Machine-learning estimates, not calculations

| compound | case | theory | migration barrier [eV] |
|---|---|---|---|
| zinc-blende boron arsenide | Br interstitial migration, triply positive | estimated r2SCAN meta-GGA | 2.3 |